Within ML-r2SCAN+rVV10 with HSE06 band edges, a selenium dopant on a sulfur site in HoBiS3 in R3c (remark: further charges may be stable; 4f levels left out) is found to have a charge-state transition level (+/0) referenced to the VBM of 0.23 eV. Within ML-r2SCAN+rVV10, a-SiO2-Al2O3-P2O5 (24 mol% Al2O3 and 5.8 mol% P2O5, balance SiO2) (remark: a learned potential made the glass) is found to have a formation energy per atom (E_form) of -2.96 eV atom⁻¹.